# Properties predicted by machine learning for possibly hypothetical materials (not first-principles results)

We ran ML-r²SCAN on Re3Ti4O [Im-3m] and found that its bulk modulus B is 244 GPa.